- PtTe2/monolayer WS2 contact: ML-r2SCAN+rVV10 unrelaxed work of separation 0.27 J/m²
- 1T-TaS2/monolayer GeS contact: ML-r2SCAN+rVV10 unrelaxed work of separation 0.33 J/m²
- monolayer WSSe (Se side down) on NbSe2: ML-r2SCAN+rVV10 unrelaxed work of separation 0.32 J/m²
- Mo (100)/monolayer arsenene contact: ML-r2SCAN+rVV10 unrelaxed work of separation 4.85 J/m²